film of tungsten(110) [Pm-3n] on cubic magnesium oxide (100), coincidence cell 2 by ML-r2SCAN+rVV10 with HSE06 band edges (remark: this method failed a lab check) => Schottky barrier height for electrons 2.60 eV
P63/mmc Ti3SiC2(0001) on Fm-3m PbSe(110) by ML-r2SCAN+rVV10 with HSE06 band edges (remark: this method failed a lab check) => Schottky barrier height for electrons -0.24 eV
Im-3m Mo(110) on Fm-3m CaF2(111) by ML-r2SCAN+rVV10 with HSE06 band edges (remark: this method failed a lab check) => Schottky barrier height for electrons 3.10 eV
film of cubic cobalt(100) on tetragonal tin monoxide (001) by ML-r2SCAN+rVV10 with HSE06 band edges (remark: this method failed a lab check) => Schottky barrier height for electrons -0.12 eV
film of cubic TiIr3(100) on trigonal BaMg2Sb2(0001) by ML-r2SCAN+rVV10 with HSE06 band edges (remark: this method failed a lab check) => Schottky barrier height for electrons 0.27 eV
film of cubic nickel(110) on trigonal BaMg2P2(0001) by ML-r2SCAN+rVV10 with HSE06 band edges (remark: this method failed a lab check) => Schottky barrier height for electrons 0.31 eV
P63/mmc PtSb(10-11) on Fm-3m SnTe(100) by ML-r2SCAN+rVV10 with HSE06 band edges (remark: this method failed a lab check) => Schottky barrier height for electrons 0.44 eV
film of monoclinic tantalum diarsenide (20-1) on rhombohedral scandium chloride (0001) by ML-r2SCAN+rVV10 with HSE06 band edges (remark: this method failed a lab check) => Schottky barrier height for electrons 1.44 eV
film of hexagonal hafnium(10-11) on tetragonal bismuth oxybromide (001) by ML-r2SCAN+rVV10 with HSE06 band edges (remark: this method failed a lab check) => Schottky barrier height for electrons -0.46 eV
film of trigonal titanium ditelluride (0001) on monoclinic lead sesquioxide (100) by ML-r2SCAN+rVV10 with HSE06 band edges (remark: this method failed a lab check) => Schottky barrier height for electrons 0.89 eV
film of trigonal silver subfluoride (10-10) on cubic strontium telluride (100) by ML-r2SCAN+rVV10 with HSE06 band edges (remark: this method failed a lab check) => Schottky barrier height for electrons 1.71 eV
film of hexagonal magnesium(0001) on tetragonal strontium tungstate (112) by ML-r2SCAN+rVV10 with HSE06 band edges (remark: this method failed a lab check) => Schottky barrier height for electrons 0.71 eV
film of hexagonal tantalum diboride (0001) on tetragonal Cu2HgGeS4(001) by ML-r2SCAN+rVV10 with HSE06 band edges (remark: this method failed a lab check) => Schottky barrier height for electrons 0.48 eV
Im-3m Ta(110) on I-42m Ag2ZnSnS4(001) by ML-r2SCAN+rVV10 with HSE06 band edges (remark: this method failed a lab check) => Schottky barrier height for electrons 0.45 eV
P-3m1 Ag2F(01-11) on C2/c VS4(11-1) by ML-r2SCAN+rVV10 with HSE06 band edges (remark: this method failed a lab check) => Schottky barrier height for electrons 0.71 eV
film of cubic yttrium antimonide (100) on orthorhombic antimony trisulfide (101) by ML-r2SCAN+rVV10 with HSE06 band edges (remark: this method failed a lab check) => Schottky barrier height for electrons 0.27 eV
film of hexagonal AuSn(10-11) on orthorhombic scandium aluminate (110) by ML-r2SCAN+rVV10 with HSE06 band edges (remark: this method failed a lab check) => Schottky barrier height for electrons 2.88 eV
film of cubic tantalum(100) on orthorhombic potassium cuprate(III) (010) by ML-r2SCAN+rVV10 with HSE06 band edges (remark: this method failed a lab check) => Schottky barrier height for electrons 0.73 eV
film of cubic ZrRh3(111) on orthorhombic antimony selenide (100) by ML-r2SCAN+rVV10 with HSE06 band edges (remark: this method failed a lab check) => Schottky barrier height for electrons 0.64 eV
P63/mmc Be(0001) on F-43m InP(110) by ML-r2SCAN+rVV10 with HSE06 band edges (remark: this method failed a lab check) => Schottky barrier height for electrons 0.04 eV
film of hexagonal rhenium(0001) on orthorhombic distrontium silicide (100) by ML-r2SCAN+rVV10 with HSE06 band edges (remark: this method failed a lab check) => Schottky barrier height for electrons 0.02 eV
Pnma Cr3C2(100) on I41/amd ZrSiO4(110) by ML-r2SCAN+rVV10 with HSE06 band edges (remark: this method failed a lab check) => Schottky barrier height for electrons 1.67 eV
film of cubic SrMg(110) on cubic strontium oxide (100) by ML-r2SCAN+rVV10 with HSE06 band edges (remark: this method failed a lab check) => Schottky barrier height for electrons 0.70 eV
film of cubic platinum(100) on hexagonal molybdenum disulfide (0001) by ML-r2SCAN+rVV10 with HSE06 band edges (remark: this method failed a lab check) => Schottky barrier height for electrons 0.79 eV